All values below are estimates from a machine-learned model of what the named method would give, not calculations or measurements. Some random noise has been added.

Based on ML-HSE06, the binding energy of the added interstitial for the defect in germanium made by adding an interstitial Li atom to a complex of one vacancy and three Sn on adjoining lattice sites (remark: all defects neutral) is estimated at 1.2 eV.
Here the neutral-pair binding energy for the nearest-neighbour configuration of the Pd-on-Si substitution and the B_i defect in silicon is given by ML-HSE06 as about 3.2 eV.
According to ML-r2SCAN, the bulk-to-interface segregation energy for the Mo interstitial at an interface site in the LaSi2 (ThSi2 type)/SiGe(001) stack (remark: an idealized interface) equals -1.56 eV.
ML-r2SCAN | substitutional Zn at the plane of contact between amorphous Y0.8Sr0.2O1.4 and Si(001) (remark: an idealized interface; a learned potential made the glass) | segregation energy (dopant energy at the best interface site minus that inside the semiconductor) | 0.2 eV
Here the relaxed work of separation for Cr(110) deposited over 2.0 atoms/nm² of B on B-type pentoxide-type Ta2O5(111) (remark: this method failed a lab check: a work of adhesion's change between two substrates) is given by ML-r2SCAN+rVV10 as 1.7 J/m2.
The value we adopt for the ML-r2SCAN relaxed interfacial work of separation of Cu(001) bonded to TiN(001) (rock salt structure) with Cr at an areal density of 10.0 nm^-2 in between (remark: not checked against measurements) is 2.34 J/m2.
The ML-HSE06 number for the capture energy (drop in energy on adding one neutral interstitial to the neutral cluster) of a single Pd interstitial bound to a complex of one vacancy and three S on adjoining lattice sites in Ge is 1.6 eV.
With ML-HSE06, the pair stabilization energy (energy saved by combining two neutral defects into a neutral complex) for a defect pair in SiGe (F-43m) with one S atom in an interstitial position next to interstitial W is about 0.76 eV.
